Calculated results with some random noise added

Q: What does approximate DFT-HSE06 give for the fluorine–zinc complex (F_i–Zn_Ga) in wurtzite GaN (space group P63mc) (remark: Zn_Ga–F_i can rearrange into a lower defect; F_i can rearrange into a lower defect)?
A: The pairing energy (positive if bound) for Zn_Ga^{1-} + F_i^{1-} -> (Zn_Ga–F_i)^{2-} is -0.29 eV.